Q: What does ML-r²SCAN give for the (10-10) hexagonal Ge3 N1 Ti5 surface (#193)?
A: The work function is 4.56 eV.

Q: What does ML-r2SCAN+rVV10 with HSE06 band edges give for Mo on As's site in Ba2SnAs4 (Fdd2) (remark: further charges may be stable)?
A: The transition level above valence band (0/-1) is 0.88 eV.

Q: What does ML-r²SCAN give for Li3Be4Al4CrRh6 (P-3m1)?
A: The bulk modulus is 144 GPa.

Q: What does ML-r2SCAN+U and HSE06 give for trigonal F6 Ni1 Sn1 (#164)?
A: The static permittivity is 4.94.

Q: What does ML-r2SCAN with HSE06's shift give for amorphous Zr61K26Si13 oxide (remark: a learned potential made the glass; this method failed a lab check)?
A: The estimated Tauc gap is 5.30 eV.

Q: What does ML-r²SCAN give for orthorhombic Ba4 Ni1 Zn3 (#25)?
A: The plasma frequency is 2.61 eV.

Task: estimate the ML-r2SCANh result for LiGaGe2N4 (I-4).
Answer: energy of formation -0.50 eV per atom

Task: estimate the ML-r²SCAN result for Fe52Y23Co19B6 glass (remark: a learned potential made the glass).
Answer: density 6.45 g/cm³

Q: What does ML-r²SCAN give for neutral Va_{Ge} in triclinic Cd4 Cu7 Ge1 (#2) (Ge-rich)?
A: The defect formation energy is 0.64 eV.

Q: What does ML-r²SCAN give for amorphous (Al2O3)0.792(Ga2O3)0.094(SiO2)0.113 (remark: a learned potential made the glass)?
A: The static dielectric constant is 8.6.

Task: estimate the ML-r2SCAN+rVV10 result for orthorhombic Ge5 S1 Se4 (#62) (remark: without LO-TO splitting).
Answer: top optical phonon 286 cm⁻¹

Q: What does ML-r²SCAN give for amorphous (ZrO2)0.675(Ga2O3)0.199(In2O3)0.126 (remark: a learned potential made the glass)?
A: The static dielectric constant is 18.3.

Task: estimate the ML-r²SCAN result for VWCr14 (Cmmm).
Answer: energy of formation 0.05 eV per atom

Q: What does ML-r2SCAN+U and HSE06 give for trigonal Cs1 F6 Fe3 O6 S2 (#164)?
A: The static permittivity is 7.9.

Task: estimate the ML-RPBE result for the (10-1) monoclinic Ga7 Mg2 Zn2 surface (#12).
Answer: adsorption energy of H by RPBE 0.26 eV

Q: What does ML-r²SCAN give for YAl4In (F-43m)?
A: The resistivity at 300 K is 20.4 μΩ cm.